(130)-oriented Sc8Mg8Cs8Se3S21 surface (I-4, tetragonal) | ML-r²SCAN | ionization potential: 4.59 eV